Surrogate-model predictions

estimated r2SCAN run on zinc-blende TeZn, Al_i migration, +1 charge state finished: migration barrier = 0.97 eV
ML-estimated r2SCAN run on 4H-CSi, diffusion of Si-site In via Si vacancies, +1 charge state finished: migration barrier = 6.55 eV
ML-HSE06 run on garnet Al5O12Y3, Ga_i migration, +1 charge state finished: migration barrier = 0.67 eV
ML-estimated r2SCAN run on diamond-cubic Si, W_i migration, +1 charge state finished: migration barrier = 1.76 eV